# Output of a DFT surrogate for materials that may not exist

[ML-HSE06] NiFeCrO4 [Imma, #74], (130) surface plane, from the bulk band edges: ionization potential = 6.20 eV